ML estimates for known or invented materials (not calculations):

Calculations on a (010) slab of B2 Mn1 W2 [Cmmm] with ML-r²SCAN yield an electron work function of 4.7 eV.
With ML-r²SCAN, we obtain for the (10-10) surface of ZrZn2 [P63/mmc] an electron work function of 3.9 eV.
With ML-r²SCAN, we obtain for a neutral silver vacancy defect in Ag3 Se2 Tl1 [Ama2] (Ag-rich) a ΔEf of 0.4 eV.
With ML-HSE, we obtain for RbCr3S3 [P63/m] a high-frequency dielectric constant ε∞ of 5.8.
With ML-r²SCAN+rVV10 with HSE06 band edges, we obtain for RhTe2/1L-SnSe (remark: this method failed a lab check) an electron barrier height of 1.3 eV.
With ML-HSE06 with spin–orbit coupling, we obtain for In0.5625Al0.4375As0.1875P0.75Sb0.0625/Ge, pseudomorphic on Ge(110) (remark: this method failed a lab check) an Ec(Ge) - Ec(In0.5625Al0.4375As0.1875P0.75Sb0.0625) of -0.1 eV.
With ML-HSE, we obtain for a (112) slab of Cu1 Na2 S4 Sb1 [I-42m] (from the bulk band edges) an ionization energy of 5.7 eV.
Calculations on Au6 Mn1 Pt2 [C2/m] with ML-r²SCAN yield a modulus of rigidity of 38 GPa.
With ML-r²SCAN, we obtain for a (211) slab of Fe1 Nb1 Pd2 [Fm-3m] an electron work function of 4.3 eV.
With ML-r²SCAN+rVV10, we obtain for Ge2 Hf2 Nb1 [P4/mbm] a predicted energy band gap of 0.0 eV.
With ML-r²SCAN+rVV10, we obtain for Br5 I1 Rb2 Tc1 [I4mm] a predicted energy band gap of 1.5 eV.
With ML-r²SCAN, we obtain for Ru1 Sb3 Sr3 [P-6m2] a Drude plasma frequency of 2.3 eV.